Please note that all values here are machine-learned estimates of the indicated method's results, not actual calculations or measurements. Some random noise has been added.

Evaluating the bulk-to-interface transfer energy (dopant energy at the best interface site minus that in the semiconductor) for the Er5Si3/Si(100) interface with one copper atom in an interstitial position (remark: an idealized interface) with surrogate r²SCAN gives -2.4 eV.
For lithium at an interstitial site at the interface between CaGe and Si(110) (remark: an idealized interface), the surrogate r²SCAN best-site segregation energy is about -0.5 eV.
For a vanadium interstitial next to La replacing Sc in cubic Sc2O3, surrogate HSE06 gives the pair binding energy (neutral defects, energy cost of separating the pair) as 0.6 eV.
The relaxed work of adhesion for a film of Pd(001) on Al2O3(11-20) (corundum type) with 9.8e14 atoms/cm² of sulfur at the interface (remark: not checked against measurements), according to surrogate r²SCAN, is about 0.1 J m⁻².
The interface segregation energy (lowest-energy interface site minus semiconductor bulk site) for MoNi3 on Si(110) with interstitial oxygen at the interface (remark: an idealized interface), according to surrogate r²SCAN, is -1.12 eV.
If you need the complex binding energy (> 0 is attractive) for neutral pair from neutral constituents for As on S's site next to Ca on Zn's site in zinc-blende ZnS (F-43m), surrogate HSE06 gives 0.5 eV.
The surrogate r²SCAN+rVV10 prediction for the interfacial work of separation of the Ag(001)/rock salt-structured HfC(001) boundary decorated with sulfur at a coverage of 1.15 ML (remark: this method has passed no lab check, and failed one on pairs that react) is 1.2 J m⁻².
Surrogate HSE06 puts the total cluster binding energy for the vacancy-centred PMg2V cluster in diamond cubic silicon (Fd-3m) (remark: all defects neutral) at 5.3 eV.
For a chlorine–hafnium defect pair (Cl(i)–Hf(Ge)) in α-quartz GeO2 (P3121), we find the surrogate HSE06 E_bind (positive if bound) for neutral pair from neutral constituents to be 1.6 eV.
If you need the relaxed adhesion energy (work per area to split the interface, minimized over which surface keeps the impurity) for the Au(111)/rutile-structured SnO2(110) junction incorporating 8.2 atoms of silicon per square nanometre (remark: not checked against measurements), surrogate r²SCAN gives 1.6 J m⁻².
If surrogate HSE06 is used for the (Pd_i–N_O) defect complex in α-quartz GeO2 (P3_121, No. 152), the resulting binding energy (positive if they attract) (between neutral defects) is 4.0 eV.
For Fe(110) on La-terminated X1 oxyorthosilicate-structured La2SiO5(010) with nitrogen impurities at 4.8e14 cm⁻² where the two meet (remark: this method failed a lab check: a work of adhesion's change between two substrates), the work of separation after relaxation at the surrogate r²SCAN+rVV10 level of theory is 1.1 J m⁻².
[surrogate r²SCAN] The relaxed work of adhesion for Sc(0001) on TaN-terminated ε-Fe2N-structured Ta2N(11-21) with an amount of chlorine equivalent to 0.91 ML where the two meet (remark: not checked against measurements) is 0.4 J m⁻².
For the interfacial dopant segregation energy of interstitial nickel sitting between the WSi2 film and the SiGe(100) surface (remark: an idealized interface), surrogate r²SCAN yields about -2.0 eV.
